{"compound": "VPt2 on GaP(001)", "method": "ML-r²SCAN", "interface energy per unit area [J/m²]": 0.82}
{"compound": "CdZnTe2 (110)/Pd interface", "method": "ML-r²SCAN", "interface energy per unit area [J/m²]": -0.13}
{"compound": "Ni on InAs(001)", "method": "ML-r²SCAN", "interface energy per unit area [J/m²]": 0.85}
{"compound": "ZnO (0001)/ScFe2 interface", "method": "ML-r²SCAN", "interface energy per unit area [J/m²]": -3.74}
{"compound": "Ge (110)/LaRh3 interface", "method": "ML-r²SCAN", "interface energy per unit area [J/m²]": -0.69}
{"compound": "AuSb2 on ZnS(110)", "method": "ML-r²SCAN", "interface energy per unit area [J/m²]": 0.90}
{"compound": "BePd on Si(111)", "method": "ML-r²SCAN", "interface energy per unit area [J/m²]": 0.41}
{"compound": "6H-SiC (0001)/Hf5Sn3 interface", "method": "ML-r²SCAN", "interface energy per unit area [J/m²]": 1.56}